At the ML-HSE06 level, the (100) surface of MnOF (C2/m) (from the bulk band edges) shows an ionization energy of 8.52 eV. At the ML-HSE06 level, the (14-50) facet of AuBiP2S6 (R3) (from the bulk band edges) shows an ionization energy of 6.41 eV. At the ML-HSE06 level, the (023) facet of PdRb2Sb2 (Cmcm) (from the bulk band edges) shows an ionization energy of 3.08 eV. According to ML-r2SCAN+rVV10, the (101) facet of AsGaMgTe (Pca21) (from the bulk band edges) has an ionization energy of 5.30 eV. At the ML-r2SCAN+rVV10 level, the (310) facet of BaMgP2Sr (Cmc21) (from the bulk band edges) shows an ionization energy of 3.32 eV. According to ML-HSE06, the (001) facet of BaIn4S8Zn (Pnma) (from the bulk band edges) has an ionization energy of 6.72 eV. At the ML-HSE06 level, the (11-20) facet of CaCuLiS2 (P3m1) (from the bulk band edges) shows an ionization energy of 4.65 eV. According to ML-r2SCAN, the (001) facet of MgN4Ta2 (Pnma) (from the bulk band edges) has an ionization energy of 5.82 eV. According to ML-r2SCAN, the (111) facet of N2O6Zn (Pa-3) (from the bulk band edges) has an ionization energy of 8.68 eV. At the ML-r2SCAN level, the (101) facet of AlO3Tl (C2/m) (from the bulk band edges) shows an ionization energy of 6.79 eV. According to ML-r2SCAN+U, the (112) surface of Li2CoO2 (I41/acd) (from the bulk band edges) has an ionization energy of 4.06 eV. According to ML-r2SCAN+rVV10, the (112) surface of Pd2ThS4 (I41/a) (from the bulk band edges) has an ionization energy of 5.65 eV. At the ML-r2SCAN+rVV10 level, the (010) facet of In2Se2Te3 (Cc) (from the bulk band edges) shows an ionization energy of 5.46 eV. According to ML-r2SCAN, the (01-12) facet of La2O12S3 (R-3c) (from the bulk band edges) has an ionization energy of 7.93 eV. According to ML-r2SCAN, the (010) facet of Ca2N4PRb3 (C2/c) (from the bulk band edges) has an ionization energy of 1.72 eV. At the ML-HSE06 level, the (010) facet of Er2O7Ti2 (C2/m) (from the bulk band edges) (remark: 4f levels left out) shows an ionization energy of 6.85 eV. According to ML-r2SCAN+rVV10, the (011) facet of BiK2Se3 (P-1) (from the bulk band edges) has an ionization energy of 4.53 eV. At the ML-r2SCAN level, the (110) surface of Bi2LiAsO6 (Fm-3m) (from the bulk band edges) shows an ionization energy of 6.49 eV. At the ML-r2SCAN+rVV10 level, the (100) surface of Hf5H6N3NaO7 (P21/m) (from the bulk band edges) shows an ionization energy of 3.74 eV. At the ML-r2SCAN+rVV10 level, the (100) facet of Ca3P3Sb3Sn2Zn2 (C2) (from the bulk band edges) shows an ionization energy of 4.05 eV. According to ML-HSE06, the (110) facet of BaMgO2 (P4/mmm) (from the bulk band edges) has an ionization energy of 4.35 eV. At the ML-HSE06 level, the (111) facet of AgAlBaS3 (Cm) (from the bulk band edges) shows an ionization energy of 5.15 eV. At the ML-r2SCAN level, the (51-1) facet of Al4HfO8 (C2/m) (from the bulk band edges) shows an ionization energy of 7.98 eV. According to ML-HSE06, the (010) facet of Ag5GeO4 (Pnnm) (from the bulk band edges) has an ionization energy of 6.28 eV. According to ML-r2SCAN+U, the (010) facet of CaCoO10Si4 (Ccce) (from the bulk band edges) has an ionization energy of 5.66 eV. According to ML-HSE06, the (101) surface of BaSc2Se4 (Pnma) (from the bulk band edges) has an ionization energy of 5.90 eV. At the ML-HSE06 level, the (211) surface of RaGd2O4 (Fd-3m) (from the bulk band edges) shows an ionization energy of 4.55 eV. According to ML-HSE06, the (100) surface of RbGdMnS3 (Cmcm) (from the bulk band edges) has an ionization energy of 5.35 eV. According to ML-r2SCAN, the (01-15) surface of PtSi64 (R-3m) (from the bulk band edges) has an ionization energy of 4.92 eV. At the ML-r2SCAN level, the (001) surface of Ga(SO4)F (P-1) (from the bulk band edges) shows an ionization energy of 10.10 eV. At the ML-r2SCAN+U level, the (010) surface of Ba2VO(PO4)2 (Cc) (from the bulk band edges) shows an ionization energy of 5.44 eV. At the ML-r2SCAN+rVV10 level, the (210) facet of F3IO (P212121) (from the bulk band edges) shows an ionization energy of 8.34 eV.